CdSi<sub>13</sub>TeH<sub>16</sub> in P-1, No. 2 by ML-r2SCAN+rVV10 => m<sub>e</sub>* 0.83 m_e
YTa7O19 in P-6c2 by ML-r2SCAN => m<sub>e</sub>* 3.0 m_e
AgBa<sub>8</sub>P<sub>5</sub> in P222<sub>1</sub>, No. 17 by ML-r2SCAN => m<sub>e</sub>* 1.85 m_e
Cd<sub>2</sub>CsAsTe in P4/mmm, No. 123 by ML-r2SCAN+rVV10 => m<sub>e</sub>* 0.142 m_e
MoCdNpNa<sub>4</sub>O<sub>8</sub> in C2, No. 5 by ML-r2SCAN => m<sub>e</sub>* 7.9 m_e
Al<sub>2</sub>Mn<sub>3</sub>Cs<sub>2</sub>I<sub>12</sub> in P2<sub>1</sub>/c, No. 14 by ML-r2SCAN+U+rVV10 => m<sub>e</sub>* 3.5 m_e
K2Pt(VO3)6 in R-3 by ML-r2SCAN => m<sub>e</sub>* 3.9 m_e
SrThO<sub>3</sub> (strontium thorate) in Cmcm, No. 63 by ML-r2SCAN+U => m<sub>e</sub>* 0.63 m_e
Ba8P5At in I-4 by ML-r2SCAN+rVV10 => m<sub>e</sub>* 0.71 m_e
ordered NaTa<sub>0.5</sub>Nb<sub>0.5</sub>O<sub>2</sub> in Pm, No. 6 by ML-r2SCAN => m<sub>e</sub>* 0.96 m_e
Rb3Mg2PaS6 in C2/m by ML-r2SCAN+rVV10 => m<sub>e</sub>* 21.1 m_e
Sr<sub>2</sub>CuO<sub>4</sub> in P-1, No. 2 by ML-r2SCAN+U => m<sub>e</sub>* 2.73 m_e
TlRbCs<sub>2</sub>Fr<sub>2</sub>Sb<sub>2</sub> in P-6m2, No. 187 by ML-r2SCAN+rVV10 => m<sub>e</sub>* 0.36 m_e
NaAg3Sc4S8 in P-1 by ML-r2SCAN => m<sub>e</sub>* 1.13 m_e
C<sub>10</sub>H<sub>10</sub>F<sub>2</sub>O<sub>4</sub>S<sub>2</sub> in P-1, No. 2 by ML-r2SCAN+rVV10 => m<sub>e</sub>* 4.5 m_e
C<sub>15</sub>H<sub>11</sub>W<sub>3</sub>O<sub>3</sub> in Cc, No. 9 by ML-r2SCAN+rVV10 => m<sub>e</sub>* 6.4 m_e
LaO(NO<sub>3</sub>) (lanthanum oxynitrate) in Pmmn, No. 59 by ML-r2SCAN => m<sub>e</sub>* 6.9 m_e
Bi<sub>2</sub>PtNiSc<sub>2</sub> in Pm, No. 6 by ML-r2SCAN => m<sub>e</sub>* 0.79 m_e
AcI<sub>2</sub>F in R3m, No. 160 by ML-r2SCAN+rVV10 => m<sub>e</sub>* 0.66 m_e
Ti3Sb4O12 in I-43d by ML-r2SCAN => m<sub>e</sub>* 3.9 m_e
CsAsCl<sub>4</sub> in Pbam, No. 55 by ML-r2SCAN => m<sub>e</sub>* 1.26 m_e
Tl<sub>3</sub>B<sub>12</sub>H<sub>12</sub>Cl in R-3m, No. 166 by ML-r2SCAN => m<sub>e</sub>* 0.84 m_e
Sc<sub>2</sub>NaSbO<sub>6</sub> in Ia-3, No. 206 by ML-r2SCAN => m<sub>e</sub>* 0.60 m_e
Mg(OH)Cl<sub>2</sub>·5H<sub>2</sub>O in P-1, No. 2 by ML-r2SCAN+rVV10 => m<sub>e</sub>* 0.50 m_e
NiRb<sub>2</sub>Br<sub>5</sub> in I4mm, No. 107 by ML-r2SCAN+U+rVV10 => m<sub>e</sub>* 1.93 m_e
ordered Li<sub>2</sub>Ag<sub>4</sub>Se<sub>1.5</sub>S<sub>1.5</sub> in I222, No. 23 by ML-r2SCAN => m<sub>e</sub>* 0.240 m_e
C<sub>14</sub>H<sub>11</sub>FN<sub>2</sub>O<sub>4</sub>S in P2<sub>1</sub>, No. 4 by ML-r2SCAN+rVV10 => m<sub>e</sub>* 8.8 m_e
Pu<sub>2</sub>NaK<sub>3</sub>O<sub>9</sub> in P-3m1, No. 164 by ML-r2SCAN => m<sub>e</sub>* 6.1 m_e
Zn<sub>3</sub>V<sub>2</sub>AsSe<sub>2</sub>O<sub>15</sub> in P1, No. 1 by ML-r2SCAN+U => m<sub>e</sub>* 10.8 m_e
ReBa<sub>2</sub>KO<sub>6</sub> in Pmma, No. 51 by ML-r2SCAN => m<sub>e</sub>* 1.38 m_e
C<sub>8</sub>H<sub>14</sub>BrNO<sub>2</sub>Si in P2<sub>1</sub>, No. 4 by ML-r2SCAN+rVV10 => m<sub>e</sub>* 7.6 m_e
Cu<sub>2</sub>HfBF<sub>11</sub> in C2/m, No. 12 by ML-r2SCAN => m<sub>e</sub>* 19.0 m_e